Values estimated by a neural network for known or invented materials (not first-principles results):

AlGeTaO6 (P42nm), at 300 K by ML-DFT (r2SCAN) => isotopically pure lattice thermal conductivity 13.7 W/(m K)
IrRhS2Sb2 (P-4) by ML-DFT (r2SCAN) => ΔHf -0.57 eV/atom